rhombohedral Ca$_2$Co$_3$SiO (R$\bar{3}$m)
functional: ML-r2SCAN+rVV10
average linear thermal expansivity at T = 300 K: 11.1 ppm/°C

KTl3Se2 (C2/m)
functional: ML-r2SCAN+rVV10
hole effective mass: 0.83 mₑ

AuSn on Si(001), with segregated Mo
functional: ML-r2SCAN with HSE06 band edges
remark: this method failed a lab check
n-type Schottky barrier height: 0.59 eV

NdZn (110)/SnTe (100) interface
functional: ML-r2SCAN+rVV10 with HSE06 band edges
remark: this method failed a lab check; 4f levels left out
n-type Schottky barrier height: 0.26 eV

monoclinic SrTiGe$_2$O$_7$ (C2)
functional: ML-r²SCAN
remark: without LO-TO splitting
maximum zone-center phonon frequency (no LO-TO splitting): 881 cm⁻¹

orthorhombic Na$_6$Ba$_3$Ta$_2$O$_{11}$ (Pmma)
functional: ML-r²SCAN
hole effective mass: 5.4 mₑ

monoclinic LaYWO$_6$ (P2$_1$/m)
functional: ML-r²SCAN
ΔH$_f$: -3.29 eV atom⁻¹

triclinic ordered MgZnTiSn$_{0.5}$Ge$_{0.5}$P$_4$ (P$\bar{1}$), V$_{Zn}$ defect, under the most favorable growth conditions for the defect
functional: ML-r2SCAN with HSE06 band edges
remark: further charges may be stable
defect formation energy at mid-gap: 1.86 eV

orthorhombic Sc$_2$WO$_6$ (Pbcn)
functional: ML-r2SCAN+rVV10
predicted E$_g$: 3.61 eV

amorphous arsenic-selenium-sulfur (36 at.% As, 23 at.% Se and 41 at.% S)
functional: an ML model of a learned potential
volumetric mass density: 3.39 g/cm^3

amorphous B-In-Si-O (cation ratio B:In:Si = 45:44:11)
functional: ML-r²SCAN
remark: a learned potential made the glass
ε$_s$: 9.2

monoclinic CsNpTa$_3$BiS$_6$O$_6$ (C2/m)
functional: ML-HSE06
predicted E$_g$: 1.66 eV

orthorhombic Zr$_2$MgN (100) (Cmcm)
functional: ML-r²SCAN
work function Φ: 3.50 eV

Fm-3m ScSe(100) on P212121 ZnO2H2(001)
functional: ML-r2SCAN+rVV10 with HSE06 band edges
remark: this method failed a lab check
n-type Schottky barrier height: 0.56 eV

Ni (001) bonded to antifluorite-type Li$_2$O (110)
functional: ML-r2SCAN+rVV10 with HSE06 band edges
n-type Schottky barrier height: 3.47 eV

triclinic K$_2$Pd$_3$PtO$_6$ (P1)
functional: ML-r2SCAN+rVV10
ΔH$_f$: -0.94 eV atom⁻¹

a-Zr$_{0.9}$Ga$_{0.1}$O$_{1.95}$ on top of GaN
functional: ML-r2SCAN with hybrid band edges
remark: a learned potential made the glass; this method failed a lab check
conduction-edge offset (insulator relative to the semiconductor): 1.36 eV

MgIr3B2 (P6/mmm)
functional: ML-r²SCAN
room-temperature resistivity: 13.8 micro-ohm cm

Y2MgIr2 (Immm), (105) surface
functional: ML-r²SCAN
work function Φ: 3.41 eV

trigonal AcGaTeO$_6$ (P312)
functional: ML-r²SCAN
conduction-band effective mass: 0.45 mₑ

GaNbSbO5 (Pbam, no. 55)
functional: ML-HSE06
high-frequency dielectric constant: 5.18

NiAl(110) on SiO2(0001) (quartz structure)
functional: ML-r2SCAN+rVV10 with HSE06 band edges
n-type Schottky barrier height: 2.80 eV

amorphous SiO$_2$/HfO$_2$ with a mixed-oxide dipole layer (75% Cs, 25% V)
functional: ML-r²SCAN
remark: a learned potential made the glass; this method failed a lab check; the HfO2 is largely crystalline
gate threshold voltage shift: -1.718 V

triclinic Sr(H$_2$PO$_4$)$_2$ (P1)
functional: ML-r2SCAN+rVV10
conduction-band effective mass: 0.51 mₑ